We used a machine-learned model to estimate what the named method would give for every value below; these are not calculations or measurements. Some random noise has been added.

The ML-estimated HSE06 prediction for the binding energy (separated minus paired, all defects neutral) of Ba substituting for Sn in the first coordination shell of an interstitial F atom in SnO2 is 1.0 eV.
The table lists the ML-estimated HSE06 binding energy (energy released when two neutral defects form a neutral pair) for an interstitial Pd atom directly beside one Co atom in an interstitial position in BN (F-43m) as 3.68 eV.
What does ML-estimated HSE06 give for the pair dissociation energy (energy needed to split the neutral pair into isolated neutral defects) of GaN (P63mc) containing a vacant Ga site and Hf at a site normally held by Ga as nearest neighbours? 2.6 eV.
Modelling Ge on the Be sublattice adjacent to substitutional In on the Be site in BeO with ML-estimated HSE06, one finds that the neutral complex binding energy is -0.22 eV.
